These notes report only estimates from a machine-learned model of what the named methods would give, not calculations or measurements. Some random noise has been added.

Evaluating the interstitial-to-cluster binding energy for a vacant site bordered by two As in substitutional positions in Si (Fd-3m) with the S_i defect attached (remark: all defects neutral) with surrogate HSE06 gives about 3.5 eV.
The surrogate r2SCAN number for the dopant segregation energy (positive if the dopant prefers the semiconductor interior to every interface site) of a single C atom replacing Si at the plane of contact between IrGa (relaxed from COD 1523837) and Si(110) (remark: an idealized interface) is -0.46 eV.
Here the complex binding energy (sum of the two neutral formation energies minus that of the neutral pair) for CaF2 (Fm-3m) containing substitutional Bi on the Ca site and Ni occupying one Ca site as nearest neighbours is given by surrogate HSE06 as 1.2 eV.
The surrogate r2SCAN interfacial segregation energy (energy at the preferred interface site, taking the semiconductor interior as zero) for substitutional Bi on the Si site where La2Ni3 meets Si(110) (remark: an idealized interface) is -1.7 eV.
The binding energy (drop in energy from two distant neutral defects to one neutral pair) that surrogate HSE06 assigns to substitutional P on the O site and the P_O substitutional defect in adjacent positions in the rutile GeO2 lattice is 1.45 eV.
System: Sb occupying one Si site at the interface of Si(111) with an overlayer of Ta5Si3 (remark: an idealized interface); functional: surrogate r2SCAN; segregation energy: -0.3 eV.
We report the surrogate HSE06 pairing energy (isolated neutral defects minus neutral pair, positive if bound) for the B_i defect immediately neighbouring a single F interstitial in Ge (Fd-3m) as 1.85 eV.
For WSi-ended W5Si3(110) (W5Si3 structure) covered first with 6.7e14 atoms/cm² of N and then with Al3Sc(111) (remark: not checked against measurements), the work of separation at the surrogate r2SCAN level of theory is about 1.8 J/m².
Going by surrogate HSE06, the pair stabilization energy (energy saved by combining two neutral defects into a neutral complex) for the Zn adatom and one Ti atom adsorbed on the sheet side by side in monolayer MoSe2 should be 2.68 eV.
The entry for one Mg atom in place of a host Ge atom adjacent to one Ta atom in an interstitial position in Ge (Fd-3m) (remark: all defects neutral) records the surrogate HSE06 defect-defect binding energy as 2.27 eV.
The table lists the surrogate HSE06 pair stabilization energy (energy saved by combining two neutral defects into a neutral complex) for P on the Ge sublattice adjacent to the C-on-Si substitution in SiGe, ordered as zinc blende (the real alloy is random) as about -0.1 eV.
Using surrogate r2SCAN, we find that the relaxed interfacial work of separation for the Li(110)/ζ-Fe2N-type Mo2C(111) stack with N at a coverage of 0.42 ML between the layers (remark: not checked against measurements) is 2.89 J/m2.
With the surrogate r2SCAN functional, the relaxed interfacial work of separation for the interface between Cd(0001) and HfC(001) (rock salt structure) containing O at a coverage of 1/3 ML (remark: not checked against measurements) works out to 1.0 J/m2.
Estimated neutral-state binding energy for the Cu_Ge substitutional defect and a single S interstitial in adjacent positions in the quartz-type GeO2 lattice (surrogate HSE06): about 4.27 eV.
Going by surrogate HSE06, the neutral binding energy (referenced to the two isolated neutral defects, positive if pairing is favoured) for a complex of one Cd atom in place of a host Al atom and the O monovacancy at nearest-neighbour separation in α-Al2O3 should be 5.47 eV.
